Surrogate-model predictions for known or invented materials (not calculations).

ML-r²SCAN+rVV10 gives Ba2 Ca1 Sb2 [P3̄m1] (at a temperature of 300 K) an isotope-pure lattice thermal conductivity (LTC) of 1.1 W m⁻¹ K⁻¹.